Learned estimates of DFT results for real and hypothetical materials (not simulated directly):

ML-r²SCAN predicts that Cu2ZnF6 (Pnnm) has a bulk modulus −V(∂P/∂V) of 50 GPa.

ML-r²SCAN gives hexagonal Ge1 Mg1 Ni1 Pd5 Zn1 (P-62m, hexagonal) a bulk modulus −V(∂P/∂V) of 149 GPa.

ML-r²SCAN predicts that monoclinic In4 Mg2 Sc1 Sr3 (C2, monoclinic) has a bulk modulus −V(∂P/∂V) of 35 GPa.

ML-r²SCAN predicts that rhombohedral Cu4 Pt3 (R-3m, rhombohedral) has a bulk modulus −V(∂P/∂V) of 207 GPa.

ML-r²SCAN predicts that tetragonal Ca3 In1 Te4 (P4/nmm, tetragonal) has a bulk modulus −V(∂P/∂V) of 41 GPa.

ML-r²SCAN predicts that rhombohedral Ga18 Ni3 Pd3 Si4 Th3 (R3m, rhombohedral) has a bulk modulus −V(∂P/∂V) of 108 GPa.

ML-r²SCAN+rVV10 predicts that Ag2SrGaSe4 (I-4) has a bulk modulus −V(∂P/∂V) of 47 GPa.

ML-r²SCAN gives CaCu5Ga7 (Imm2) a bulk modulus −V(∂P/∂V) of 100 GPa.

ML-r²SCAN+rVV10 gives KGeI3 (R3m) a bulk modulus −V(∂P/∂V) of 13 GPa.

ML-r²SCAN gives trigonal Al1 Co1 Li2 O4 (P-3m1, trigonal) a bulk modulus −V(∂P/∂V) of 159 GPa.

ML-r²SCAN predicts that monoclinic Ag1 Ir3 (P2₁/m, monoclinic) has a bulk modulus −V(∂P/∂V) of 263 GPa.

ML-r²SCAN gives tetragonal Cu2 Ni3 (P4₁2₁2, tetragonal) a bulk modulus −V(∂P/∂V) of 196 GPa.

ML-r²SCAN gives hexagonal Ba1 Ga2 Ir3 (P6/mmm, hexagonal) a bulk modulus −V(∂P/∂V) of 158 GPa.

ML-r²SCAN gives hexagonal Ge1 Pt2 Zn3 (P6/mmm, hexagonal) a bulk modulus −V(∂P/∂V) of 143 GPa.

ML-r²SCAN predicts that orthorhombic Pd3 Si1 Sr2 (Fmmm, orthorhombic) has a bulk modulus −V(∂P/∂V) of 65 GPa.

ML-r²SCAN predicts that monoclinic B4 Co5 Mn2 (Cm, monoclinic) has a bulk modulus −V(∂P/∂V) of 229 GPa.

ML-r²SCAN gives Ca4RhCu (C2/c) a bulk modulus −V(∂P/∂V) of 31 GPa.

ML-r²SCAN gives CuAu3Ga6 (P3m1) a bulk modulus −V(∂P/∂V) of 92 GPa.

ML-r²SCAN gives tetragonal In1 O1 Ti2 (P4/mmm, tetragonal) a bulk modulus −V(∂P/∂V) of 131 GPa.

ML-r²SCAN predicts that orthorhombic Pd5 Pt2 Sr3 Zn3 (Cccm, orthorhombic) has a bulk modulus −V(∂P/∂V) of 95 GPa.

ML-r²SCAN predicts that Zn3InGaO6 (R3m) has a bulk modulus −V(∂P/∂V) of 167 GPa.

ML-r²SCAN gives orthorhombic ordered Ba₀.₅Sr₀.₅Ni (Amm2, orthorhombic) a bulk modulus −V(∂P/∂V) of 26 GPa.

ML-r²SCAN predicts that Y2Sc4Be3Si3Rh8 (I-42m) has a bulk modulus −V(∂P/∂V) of 145 GPa.

ML-r²SCAN predicts that rhombohedral Li1 Y7 (R3m, rhombohedral) has a bulk modulus −V(∂P/∂V) of 36 GPa.

ML-r²SCAN predicts that monoclinic Se4 Ti3 (C2/m, monoclinic) has a bulk modulus −V(∂P/∂V) of 70 GPa.

ML-r²SCAN predicts that Hf3CoMo2 (P4/mmm) has a bulk modulus −V(∂P/∂V) of 159 GPa.

ML-r²SCAN gives rhombohedral Hf4 O24 P6 Sr1 (R-3, rhombohedral) a bulk modulus −V(∂P/∂V) of 63 GPa.

ML-r²SCAN+U gives tetragonal P4 Se20 V4 Zn1 (I422, tetragonal) a bulk modulus −V(∂P/∂V) of 22 GPa.

ML-r²SCAN predicts that orthorhombic Cu1 K2 Mg1 N6 O12 (Fmmm, orthorhombic) has a bulk modulus −V(∂P/∂V) of 32 GPa.

ML-r²SCAN+rVV10 gives rhombohedral Er1 Eu1 Te2 (R-3m, rhombohedral) a bulk modulus −V(∂P/∂V) of 52 GPa.

ML-r²SCAN gives triclinic As2 O5 Sn2 (P1, triclinic) a bulk modulus −V(∂P/∂V) of 16 GPa.

ML-r²SCAN gives rhombohedral Ag1 Mg4 Pt2 (R-3m, rhombohedral) a bulk modulus −V(∂P/∂V) of 87 GPa.